Machine-learning estimates, not calculations

ML-HSE06 predicts that Ti substituting for Hf next to a Hf interstitial in monoclinic HfO2 has a pair binding energy for a Fermi level at the conduction band's bottom of 0.67 eV.